Estimated by a model fitted to DFT

ML-predicted r2SCAN+rVV10 gives a cubic CoGa(110)/face-centered cubic Th(111) junction an interfacial work of separation of 3.05 J/m².
ML-predicted r2SCAN+rVV10 predicts that BaO-terminated cubic perovskite-structured BaSnO3(001) with a Ga(010) overlayer (remark: this method failed a lab check: a work of adhesion's change between two substrates) has an interfacial work of separation of 0.93 J/m².
ML-predicted r2SCAN+rVV10 gives a CdI2-type PdTe2(0001)/monoclinic TaSb2(001) junction an interfacial work of separation of 1.93 J/m².
ML-predicted r2SCAN+rVV10 gives Fd-3m SrPd2(111) on Cmcm NiB(010) an interfacial work of separation of 2.27 J/m².
ML-predicted r2SCAN+rVV10 gives a hexagonal TaSi2(0001)/hexagonal Cd(0001) junction an interfacial work of separation of 1.73 J/m².
ML-predicted r2SCAN+rVV10 predicts that P4/mmm NbIr(110) on P6/mmm AlB2(10-11) has an interfacial work of separation of 4.57 J/m².
ML-predicted r2SCAN+rVV10 gives an InSe(0001) [P63/mmc]/B1 CdO(100) junction an interfacial work of separation of 0.44 J/m².
ML-predicted r2SCAN+rVV10 gives a cubic Mo3Si(100)/ferroelectric orthorhombic HfO2(110) junction (remark: this method failed a lab check: work of separation) an interfacial work of separation of 2.48 J/m².
ML-predicted r2SCAN+rVV10 predicts that a cubic AcH2(111)/monoclinic TaSb2(20-1) junction has an interfacial work of separation of 1.58 J/m².
ML-predicted r2SCAN+rVV10 gives La-terminated X1 oxyorthosilicate-structured La2SiO5(010) with a Zr(0001) overlayer (remark: this method failed a lab check: a work of adhesion's change between two substrates) an interfacial work of separation of 1.89 J/m².
ML-predicted r2SCAN+rVV10 gives an AlB2-type ThNi2(10-10)/orthorhombic YCuS2(101) junction (remark: this method failed a lab check: work of separation) an interfacial work of separation of 2.39 J/m².
ML-predicted r2SCAN+rVV10 predicts that a cubic ZrC(100)/cubic HoTe(100) junction has an interfacial work of separation of 1.23 J/m².